I4/mmm SnF4(001) on P-62m CaP(10-10)
functional: ML-r2SCAN+rVV10 with HSE06 band edges
valence offset (film less substrate): -5.32 eV

ZnO(11$\bar{2}$0) (P6$_{3}$mc)/CoF$_{2}$(100) (P4$_{2}$/mnm) heterointerface
functional: ML-r2SCAN+rVV10 with HSE06 band edges
valence offset (film less substrate): -0.26 eV

NaErS$_{2}$(10$\bar{1}$1) (R$\bar{3}$m)/Sb$_{2}$Se$_{3}$(100) (Pnma) heterointerface
functional: ML-r2SCAN+rVV10 with HSE06 band edges
remark: 4f levels left out
valence offset (film less substrate): -0.49 eV

P-3m1 Mg3Sb2(0001) on Pc Ag2ZnSiO4(010)
functional: ML-r2SCAN+rVV10 with HSE06 band edges
valence offset (film less substrate): 2.03 eV

WS$_{2}$(0001) (P6$_{3}$/mmc)/Cu$_{2}$ZnGeSe$_{4}$(101) (I$\bar{4}$2m) heterointerface
functional: ML-r2SCAN+rVV10 with HSE06 band edges
valence offset (film less substrate): 0.04 eV

Cs$_{2}$S$_{3}$(010) (Cmc2$_{1}$)/SiO$_{2}$(01$\bar{1}$1) (P3$_{2}$21) heterointerface
functional: ML-r2SCAN+rVV10 with HSE06 band edges
valence offset (film less substrate): 5.01 eV

I4mm BaSrTi2O6(110) [perovskite (100)] on F-43m SiC(100)
functional: ML-r2SCAN+rVV10 with HSE06 band edges
valence offset (film less substrate): -1.72 eV

As$_{2}$Te$_{3}$(100) (C2/m)/AlN(11$\bar{2}$0) (P6$_{3}$mc) heterointerface
functional: ML-r2SCAN+rVV10 with HSE06 band edges
valence offset (film less substrate): 1.50 eV

CaCl$_{2}$(010) (Pnnm)/AgGaS$_{2}$(101) (I$\bar{4}$2d) heterointerface
functional: ML-r2SCAN+rVV10 with HSE06 band edges
valence offset (film less substrate): -2.24 eV

F-43m BAs(110) on F-43m InAs(100)
functional: ML-r2SCAN+rVV10 with HSE06 band edges
valence offset (film less substrate): -0.03 eV

CsPbF$_{3}$(110) (Pm$\bar{3}$m)/BaSnO$_{3}$(100) (Pm$\bar{3}$m) heterointerface, lattice match 2
functional: ML-r2SCAN+rVV10 with HSE06 band edges
valence offset (film less substrate): 1.78 eV

Ca$_{2}$SiO$_{4}$(100) (Pnma)/LiBr(100) (Fm$\bar{3}$m) heterointerface
functional: ML-r2SCAN+rVV10 with HSE06 band edges
valence offset (film less substrate): -0.50 eV

LaYO$_{3}$(001) (Pnma)/BaS$_{3}$(001) (P$\bar{4}$2$_{1}$m) heterointerface, lattice match 2
functional: ML-r2SCAN+rVV10 with HSE06 band edges
valence offset (film less substrate): -0.97 eV

BN(0001) (P6$_{3}$/mmc)/Zn$_{2}$SnO$_{4}$(100) (Imma) [spinel (110)] heterointerface
functional: ML-r2SCAN+rVV10 with HSE06 band edges
valence offset (film less substrate): 0.53 eV

LaOF(101) (P4/nmm)/CaBr$_{2}$(100) (Pnnm) heterointerface
functional: ML-r2SCAN+rVV10 with HSE06 band edges
valence offset (film less substrate): -0.07 eV

KZnF$_{3}$(100) (Pm$\bar{3}$m)/Ge(110) (Fd$\bar{3}$m) heterointerface
functional: ML-r2SCAN+rVV10 with HSE06 band edges
valence offset (film less substrate): -3.71 eV